ML-RPBE gives the ordered ScMg0.2Zn0.8 (001) surface (space group P4/mmm) a RPBE-calculated nitrogen adsorption energy ΔE_N* of -2.8 eV.
an ML model of the study of adsorption in HSE06 (starting from r2SCAN+rVV10's structures) gives the NdZn11 (112) surface (space group I4_1/amd) a HSE06-calculated hydrogen adsorption energy ΔE_H of -0.3 eV.
an ML model of the study of adsorption in HSE06 (starting from r2SCAN's structures) predicts that the Li8GeO6 (11-20) surface (space group P6_3cm) has an adsorption energy E_ads of CO calculated with the HSE06 hybrid functional of -0.5 eV.
ML-RPBE gives the CoNiAs (210) surface (space group F-43m) a RPBE-calculated hydrogen adsorption energy ΔE_H* of -0.4 eV.
an ML model of the study of adsorption in HSE06+D4 (starting from r2SCAN's structures) predicts that the (11-22) surface of Ga4TeSe3 (space group P3m1) has a HSE06+D4 adsorption energy of sulfur of -0.1 eV.
an ML model of the study of adsorption in HSE06+D4 (starting from r2SCAN's structures) gives the Sc3SiS2 (010) surface (space group Immm) a HSE06+D4 adsorption energy of hydrogen of 0.0 eV.
an ML model of the study of adsorption in HSE06+D4 (starting from r2SCAN's structures) gives the Zr15WTa16 (110) surface (space group Cmmm) a HSE06+D4 adsorption energy of hydrogen of -1.3 eV.
ML-BEEF-vdW, on RPBE's structures gives the ordered Ba0.5Ca1.5Cu (11-1) surface (space group C2/m) a ΔE_ads of S* (DFT, BEEF-vdW) of -3.0 eV.
ML-RPBE predicts that the YNi3AgHf (0001) surface (space group P6/mmm) has a RPBE-calculated hydrogen adsorption energy ΔE_H* of -0.6 eV.
an ML model of the study of adsorption in HSE06+D4 (starting from r2SCAN's structures) predicts that the ReRh2Zn (001) surface (space group P4/mmm) has an E_ads of CO (HSE06+D4) of -1.9 eV.
an ML model of the study of adsorption in HSE06 (starting from r2SCAN's structures) gives the Ni3CuAl4 (110) surface (space group Im-3m) an adsorption energy E_ads of CO calculated with the HSE06 hybrid functional of -1.2 eV.
ML-RPBE predicts that the InSn (10-11) surface (space group R32) has a RPBE-calculated carbon adsorption energy ΔE_C* of 4.2 eV.
ML-RPBE predicts that the NbPt3Zn2 (101) surface (space group P4/mmm) has a RPBE-calculated chlorine adsorption energy ΔE_Cl* of -1.4 eV.
ML-RPBE gives the (10-14) surface of Li5AuB6C6 (space group R-3m) a RPBE-calculated nitrogen adsorption energy ΔE_N* of 0.2 eV.
ML-RPBE predicts that the (100) surface of Pd5Pt7 (space group C2/m) has a RPBE-calculated sulfur adsorption energy ΔE_S* of -1.6 eV.
ML-RPBE gives the PuAu3B2 (10-10) surface (space group P6/mmm) a RPBE-calculated hydrogen adsorption energy ΔE_H* of -0.4 eV.
ML-DFT (r2SCAN) predicts that the Mg4Fe3SrAs4 (100) surface (space group Pm) has a F adsorption energy (r2SCAN) of -2.6 eV.
an ML model of the study of adsorption in HSE06 (starting from r2SCAN's structures) predicts that the Y (0001) surface (space group P6_3/mmc) has a HSE06-calculated hydrogen adsorption energy ΔE_H of -1.2 eV.
ML-DFT (r2SCAN) predicts that the (0001) surface of Y3Ti2Al3 (space group P63/mcm) has a H adsorption energy (r2SCAN) of -1.3 eV.
ML-DFT (r2SCAN) gives the Rh11Sb2As2 (111) surface (space group Fd-3m) a r2SCAN E_ad(CO) of -2.4 eV.
an ML model of the study of adsorption in HSE06+D4 (starting from r2SCAN+rVV10's structures) predicts that the Sr5Ca6Pb9Se20 (100) surface (space group I-4m2) has a HSE06+D4 adsorption energy of sulfur of 0.3 eV.
ML-DFT (r2SCAN) gives the (0001) surface of Co5Ge (space group P-3m1) an O adsorption energy (r2SCAN) of 0.0 eV.
ML-RPBE predicts that the LaRhGe (10-11) surface (space group R3m) has a RPBE-calculated nitrogen adsorption energy ΔE_N* of -0.6 eV.
an ML model of the study of adsorption in HSE06 (starting from r2SCAN's structures) predicts that the Li2Lu2Y4N7 (112) surface (space group I4/mmm) has a HSE06-calculated hydrogen adsorption energy ΔE_H of -2.0 eV.